# Neural-network predictions for real and hypothetical materials (not first-principles results)

ZnAg₄P₇Ir₁₄ (Fm3̄m, #225) by ML-r²SCAN -> shear modulus of elasticity 75 GPa